| Compound | Symmetry | Case | Theory | Remark | Result |
|---|---|---|---|---|---|
| Sr2Al2O5 | Ima2, No. 46 | fluorine dopant on an oxygen site (F_O) | ML-HSE06 | further charges may be stable | (1+/0) defect level above the top of the valence band 4.3 eV |
| HgCuSi | Pnma, No. 62 | (101) face | ML-r²SCAN | - | vacuum work function 4.4 eV |
| TeCdIn2 | P4/mmm | (100) surface | ML-r2SCAN+rVV10 | - | surface formation energy 0.4 J m⁻² |
| AlAs/AlAs1−xPx (x = 0.3125) heterostructure (substrate: GaAs0.375P0.625(110)) | - | - | ML-HSE06 with spin–orbit coupling | this method failed a lab check | conduction-band edge of the second layer above that of the first layer 0.0 eV |
| C13H14N2O3S | P-1, No. 2 | cobalt dopant on a hydrogen site (Co_H) | ML-HSE06 | further charges may be stable | (1+/0) defect level above the top of the valence band 1.2 eV |
| LaV4Fe8 | I4/mmm, No. 139 | - | ML-r²SCAN | - | free-carrier plasma frequency 2.5 eV |
| AgAl2SbSe2 | I-4m2, No. 119 | vacant silver site (Va_Ag) | ML-HSE06 | further charges may be stable | acceptor ionization energy (0/1-) 0.1 eV |
| amorphous Ti56Zn44 | - | - | ML-r²SCAN | a learned potential made the glass | mass density (ρ) 5.8 g/cm³ |